Within ML-DFT (r2SCAN), amorphous B55Hf32Al13 (remark: a learned potential made the glass) is found to have a volumetric mass density of 9.27 g/cm³.
Cu on Ta's site in Ta2O5 (C2/c) was studied in ML-r2SCAN with HSE06 band edges (remark: further charges may be stable), where its E(0/-1) - E_VBM equals 1.24 eV.
Nb vacancy in MgNb2O6 (P42/mnm) (in the growth that favours it most) was studied in ML-r2SCAN with HSE06 band edges (remark: further charges may be stable), where its ΔH_f (E_F = E_VBM + E_g/2) equals 4.86 eV.
hexagonal TlInS2(10-12) on top of rhombohedral GeTe(11-20) was studied in ML-r2SCAN+rVV10 (remark: this method failed a lab check), where its W_sep equals 0.50 J/m2.
aluminum containing dissolved fluorine at 750 kelvin was studied in ML-DFT (r2SCAN), where its grain boundary segregation free energy equals -0.73 eV.
fergusonite NdNbO4(22-1) on top of hexagonal Ti5Si3(10-10) was studied in ML-r2SCAN+rVV10 (remark: this method failed a lab check), where its W_sep equals 2.78 J/m2.
Within ML-r2SCAN+U, the (111) surface of Sr2CoWO6 (#225) (from the bulk band edges) is found to have a VBM depth below vacuum of 4.34 eV.
Ba3Nb5O14N (#7) was studied in ML-r2SCANh, where its ε(0) equals 63.1.
Within ML-r2SCAN+rVV10, the TiS2/MoSi2N4 monolayer contact is found to have an unrelaxed work of separation W_sep of 0.29 J/m2.
A neutral H vacancy in KV(HPO3)2 (Cmc21) (H-rich) was studied in ML-r2SCAN+U, where its defect formation energy equals 1.55 eV.
Ge2Te3O8 (#15) was studied in ML-r2SCAN+U, where its m_h* equals 3.3 mₑ.
rock-salt TbTe(100)/cubic K2O(110) was studied in ML-r2SCAN+rVV10 with HSE06 band edges (remark: this method failed a lab check; 4f levels left out), where its electron barrier height equals 0.31 eV.